Approximate values: calculated results with some random noise added.

In this work, the impurity segregation energy (interface minus bulk Si0.5Ge0.5) for an interstitial oxygen impurity at the film-substrate interface of Si0.5Ge0.5 on Si(001) (2D concentration of 0.84×10¹⁴ atoms per cm²) (remark: the alloy is an ordered stand-in) at the approximate DFT (r2SCAN) level is about 0.05 eV.
The short answer is that the approximate DFT (r2SCAN) impurity segregation energy (interface minus bulk In0.25Ga0.75N) for P in place of N at the interface of In0.25Ga0.75N on GaN(0001) (0.71×10¹⁴ per cm²) is -0.09 eV.
With approximate hybrid DFT (HSE06), the segregation energy relative to bulk silicon for Ga in place of Ge or Si at the interface of Ge on Si(110) (1.59×10¹⁴ per cm²) is about -0.5 eV.
Using approximate hybrid DFT (HSE06), we find that the impurity segregation energy (interface minus bulk Al0.5Ga0.5As) for the Al0.5Ga0.5As/GaAs(001) heterojunction with an interfacial Se_As defect (2D concentration of 1.56×10¹⁴ atoms per cm²) is about 0.05 eV.
The approximate DFT (r2SCAN) value of the impurity segregation energy (interface minus bulk Si0.5Ge0.5) for C substituting for Ge or Si at the Si0.5Ge0.5/Si(111) heterointerface (2D concentration of 1.95×10¹⁴ atoms per cm²) (remark: the alloy is an ordered stand-in) is about -0.09 eV.
Within the approximate hybrid DFT (HSE06) approximation, the segregation energy relative to bulk silicon for Be_Ge or Be_Si at the interface between Si and the Si0.75Ge0.25(001) substrate (2D concentration of 1.66×10¹⁴ atoms per cm²) (remark: the alloy is an ordered stand-in) takes the value -0.3 eV.
Next is the Al0.25Ga0.75As/GaAs(001) heterojunction with an interfacial S_As defect (2D concentration of 1.56×10¹⁴ atoms per cm²), where approximate hybrid DFT (HSE06) puts the impurity segregation energy (interface minus bulk Al0.25Ga0.75As) at about 0.01 eV.
Here the segregation energy relative to bulk germanium for bismuth occupying the germanium site at the interface of GaAs grown on (001)-oriented germanium (2D concentration of 1.55×10¹⁴ atoms per cm²) is given by approximate DFT (r2SCAN) as -0.15 eV.
Note on As substituting for Ge or Si at the Si0.5Ge0.5/Si(001) heterointerface (2D concentration of 1.69×10¹⁴ atoms per cm²) (remark: the alloy is an ordered stand-in): impurity segregation energy (interface minus bulk Si0.5Ge0.5) with approximate hybrid DFT (HSE06) is about -0.1 eV.
For reference, the approximate DFT (r2SCAN) impurity segregation energy (interface minus bulk Al0.25Ga0.75N) for the Al0.25Ga0.75N/GaN(0001) heterojunction with an interfacial O_N defect (2D concentration of 0.95×10¹⁴ atoms per cm²) is 0.0 eV.
In the approximate DFT (r2SCAN) description of substitutional Bi on Ge or Si sites at the Si0.5Ge0.5/Ge(001) interface (2D concentration of 0.78×10¹⁴ atoms per cm²) (remark: the alloy is an ordered stand-in), the impurity segregation energy (interface minus bulk Si0.5Ge0.5) is 0.07 eV.
Using approximate hybrid DFT (HSE06), we find that the impurity segregation energy (interface minus bulk In0.5Al0.5As) for a substitutional Be impurity (Al or In site) at the In0.5Al0.5As/InP(001) interface (2D concentration of 1.43×10¹⁴ atoms per cm²) is about -0.02 eV.
Approximate DFT (r2SCAN) segregation energy relative to bulk silicon for Tl substituting for Ge or Si at the Si0.75Ge0.25/Si(110) heterointerface (2D concentration of 1.19×10¹⁴ atoms per cm²) (remark: the alloy is an ordered stand-in): -0.1 eV.
